Estimates for ideal, clean interfaces

crystal, functional, remark, work of separation [J/m²]
PrAlO₃(011̄2) with a TiRu(111) overlayer, ML-estimated r2SCAN+rVV10, this method failed a lab check: work of separation, 2.15
Ti₃Al(0001) with a WC(101̄0) overlayer, ML-estimated r2SCAN+rVV10, -, 5.46